Machine-learning estimates, not calculations

Formula; Functional; Remark; Work of separation [J/m²]
tetragonal BaTiO3 (110)/β-YSF (10-10) stack; surrogate r²SCAN+rVV10; -; 1.17
Pnma IrSi(010) on Pm-3m TiIr3(111); surrogate r²SCAN+rVV10; -; 4.49
orthorhombic Cu2GeTe3 (010)/cubic RuAl (100) stack; surrogate r²SCAN+rVV10; -; 2.97
orthorhombic HfSi (210)/pyrochlore Bi2Ir2O7 (100) stack; surrogate r²SCAN+rVV10; -; 2.98
P-3m1 SrMg2N2(10-11) on F-43m LiZnN(100); surrogate r²SCAN+rVV10; -; 1.99
δ-Ni2Si (100)/monoclinic ZrS3 (001) stack; surrogate r²SCAN+rVV10; this method failed a lab check: work of separation; 1.49
hexagonal NbB2 (11-20)/hexagonal ZnO (11-20) stack; surrogate r²SCAN+rVV10; this method failed a lab check: work of separation; 2.47
Y (0001) on a MgF2 (110) substrate; surrogate r²SCAN+rVV10; this method failed a lab check: a work of adhesion's change between two substrates; 0.96
Pnma Ni3B(010) on P21/c HfO2(10-1); surrogate r²SCAN+rVV10; this method failed a lab check: work of separation; 1.71
hexagonal Re (0001)/hexagonal Dy (0001) stack; surrogate r²SCAN+rVV10; -; 3.94
tetragonal TaO2 (110)/cubic Cs2PtCl6 (100) stack; surrogate r²SCAN+rVV10; this method failed a lab check: work of separation; 0.78
P6322 Ni3N(11-21) on P4/mmm TaRu(111); surrogate r²SCAN+rVV10; -; 4.65
Co (0001) on a rutile-structured SiO2 (100) substrate; surrogate r²SCAN+rVV10; this method failed a lab check: a work of adhesion's change between two substrates; 0.64
fcc Th (100)/rhombohedral Ga2O3 (0001) stack; surrogate r²SCAN+rVV10; this method failed a lab check: work of separation; 2.54
tetragonal PdHg (110)/rhombohedral Al2O3 (01-12) stack; surrogate r²SCAN+rVV10; this method failed a lab check: work of separation; 0.67
tetragonal Mo5Ge3 (100)/cubic TaC (100) stack; surrogate r²SCAN+rVV10; -; 1.88
Fd-3m LaMg2(111) on Cmce Ga(111); surrogate r²SCAN+rVV10; -; 2.49
cubic TbNiSb (110)/rhombohedral BiAlO3 (11-20) stack; surrogate r²SCAN+rVV10; -; 2.21
tetragonal BiOCl (001)/tetragonal SrS2 (112) stack; surrogate r²SCAN+rVV10; -; 0.44
Hf (0001) on a NbSi2 (0001) substrate; surrogate r²SCAN+rVV10; this method has passed no lab check, and failed one on pairs that react; 4.29
R-3c LaCuO3(01-12) on Fm-3m Co2MnGe(100); surrogate r²SCAN+rVV10; -; 5.11
tetragonal TiSb2 (110)/rhombohedral GaF3 (0001) stack; surrogate r²SCAN+rVV10; this method failed a lab check: work of separation; 1.28
orthorhombic antiperovskite Sr3SiO (010)/orthorhombic Si2N2O (110) stack; surrogate r²SCAN+rVV10; -; 2.79
cubic TaIr3 (111)/rhombohedral MgB9N (0001) stack; surrogate r²SCAN+rVV10; this method failed a lab check: work of separation; 5.47